# Values estimated by a neural network for real and hypothetical materials (not calculations)

1. single-layer bismuth selenide on a tantalum disulfide electrode: ML-r2SCAN+rVV10 unrelaxed work of separation 0.3 J/m²
2. single-layer indium monoselenide on a thallium(0001) electrode: ML-r2SCAN+rVV10 unrelaxed work of separation 0.4 J/m²
3. monolayer MoS2 on HfSiS: ML-r2SCAN+rVV10 unrelaxed work of separation 0.3 J/m²
4. single-layer tin monoxide on a molybdenum disilicide (110) electrode: ML-r2SCAN+rVV10 unrelaxed work of separation 1.3 J/m²
5. single-layer gallium telluride on a vanadium ditelluride electrode: ML-r2SCAN+rVV10 unrelaxed work of separation 0.2 J/m²
6. monolayer GaSe on Pt3Sn(111): ML-r2SCAN+rVV10 unrelaxed work of separation 0.6 J/m²
7. monolayer PbI2 on TiN(110): ML-r2SCAN+rVV10 unrelaxed work of separation 1.6 J/m²
8. single-layer antimonene on a molybdenum(110) electrode: ML-r2SCAN+rVV10 unrelaxed work of separation 1.8 J/m²
9. single-layer zirconium diselenide on an yttrium(0001) electrode: ML-r2SCAN+rVV10 unrelaxed work of separation 2.4 J/m²
10. single-layer zirconium trisulfide on a thallium(0001) electrode: ML-r2SCAN+rVV10 unrelaxed work of separation 0.5 J/m²
11. single-layer tungsten diselenide on a vanadium disulfide electrode: ML-r2SCAN+rVV10 unrelaxed work of separation 0.3 J/m²
12. single-layer hafnium diselenide on a dicalcium nitride electrode: ML-r2SCAN+rVV10 unrelaxed work of separation 1.8 J/m²